ML-r²SCAN gives cubic Al$_{2}$Ba$_{6}$C in #225 an incompressibility of 17 GPa.